Provenance: each value below was estimated by a machine-learned model emulating the named method, and none was calculated or measured. Some random noise has been added.

ML-estimated DFT-HSE06 pair binding energy (neutral defects, positive = bound) for the Ag_Ge-Pt_Ge associate in diamond-cubic germanium (#227): about -0.1 eV.
As for the (Nᵢ–Hfᵢ) defect complex in zinc-blende SiGe (an ordered alloy), the complex binding energy (isolated defects minus complex) for neutral defects with ML-estimated DFT-HSE06 comes out at 2.1 eV.
This section concerns Cu on Ge's site next to interstitial F in zinc-blende SiGe (F-43m, an ordered alloy), whose pairing energy (neutral pair from neutral constituents, isolated defects minus complex) in ML-estimated DFT-HSE06 is 1.21 eV.
For a ruthenium atom occupying a germanium lattice site adjacent to a barium atom occupying a germanium lattice site (Ru_Ge–Ba_Ge) in zinc-blende Si0.5Ge0.5 (F-43m, long-range-ordered alloy), ML-estimated DFT-HSE06 gives the binding energy Eb for neutral defects (energy released on pairing) as about 0.7 eV.
Using ML-estimated DFT-HSE06, we find that the total binding energy (energy released on assembling the neutral cluster from isolated neutral defects) for a dopant-vacancy complex of composition AsTe3V in diamond cubic silicon is 10.4 eV.
The value we adopt for the ML-estimated DFT-HSE06 incremental interstitial binding energy of interstitial O held at the MgV complex in Si (remark: all defects neutral) is 2.40 eV.
